Estimated by a model fitted to DFT

Task: estimate the estimated HSE06 result for Cu on Hf's site next to interstitial F in polar orthorhombic HfO2.
Answer: energy lowering upon pairing, Cu_Hf(-2) + F_i(-1) → Cu_Hf–F_i(-3) 0.3 eV